None of the values below was calculated or measured; each is a machine-learned estimate of what the named method would yield. Some random noise has been added.

In the ML-HSE description of the palladium interstitial neighboring the vanadium interstitial in Si, the binding energy of the complex for neutral defects (positive = bound) is about 1.0 eV.
For a system consisting of a pair made of lithium at an interstitial site and hydrogen at an interstitial site in diamond cubic Si, the ML-HSE binding energy E<sub>b</sub> (neutral defects, energy cost of separating the pair) is 0.7 eV.
According to ML-HSE, the binding energy (positive if they attract) (between neutral defects) for the (Be(Si)–Pd(Ge)) defect complex in zinc blende Si0.5Ge0.5 (an ordered alloy) equals 0.4 eV.
The binding energy for neutral pair from neutral constituents (positive if bound) obtained with ML-HSE for the Mo_i-Mn_i associate in Ge is 1.6 eV.
Within the ML-HSE approximation, the binding energy E$_{b}$ (neutral pair from neutral constituents, positive means attraction) for a defect pair of substitutional oxygen on the silicon site and substitutional silver on the silicon site in zinc-blende SiGe (compositionally ordered alloy) takes the value 1.1 eV.
Within ML-HSE, the interstitial trapping energy (energy before capture minus energy after, neutral charge states throughout) for the Te2V cluster in diamond cubic Si (Fd-3m) after capturing a single Nb interstitial comes to 2.4 eV.
System: the defect in Ge (germanium) made by adding a single Au interstitial to a cluster of one Te substituted next to a vacancy; functional: ML-HSE; trapping energy (energy released when the neutral cluster binds one more neutral interstitial): about 3.7 eV.
For the defect in diamond cubic elemental silicon (Fd-3m) made by adding an extra Sc atom between lattice sites to a single Mg2V defect, the ML-HSE trapping energy (energy released when the neutral cluster binds one more neutral interstitial) is about 2.6 eV.
